# Predictions of a model fitted to DFT for materials that may not exist

monolayer lead iodide/cobalt disilicide (110) was studied in ML-r2SCAN+rVV10 with HSE06 band edges (remark: this method failed a lab check), where its Schottky barrier to the conduction band equals 0.5 eV. monolayer MoSi2N4 on Fe(110) was studied in ML-r2SCAN+rVV10 with HSE06 band edges (remark: this method failed a lab check), where its Schottky barrier to the conduction band equals 0.3 eV. monolayer bismuth oxybromide/ruthenium(10-10) was studied in ML-r2SCAN+rVV10 with HSE06 band edges (remark: this method failed a lab check), where its Schottky barrier to the conduction band equals -0.5 eV. Within ML-r2SCAN+rVV10 with HSE06 band edges, monolayer zirconium diselenide/yttrium(10-10) (remark: this method failed a lab check) is found to have a Schottky barrier to the conduction band of 0.3 eV.